Machine-learning estimates, not calculations

We ran ML-HSE06 on interstitial Mn atoms carrying total charge +2 in SiGe (ordered zinc-blende) and found that its migration energy is 0.77 eV.

We ran surrogate HSE06 on W on interstitial sites with charge 0 in orthorhombic Si2N2O and found that its diffusion barrier is 0.96 eV.

We ran ML-predicted r2SCAN on the La_Ga-V_Ga pair in the -3 charge state in GaP (zinc-blende) and found that its migration barrier is 2.46 eV.

We ran ML-predicted HSE06 on a nearest-neighbor pair of W replacing a Ge atom and Mg substituting for Ge in quartz-type GeO2 and found that its binding energy evaluated at the conduction band's bottom is 0.49 eV.